| compound | space group | method | predicted band gap E_g [eV] |
|---|---|---|---|
| KS4 | P21/c, #14 | ML-r2SCAN+rVV10 | 1.73 |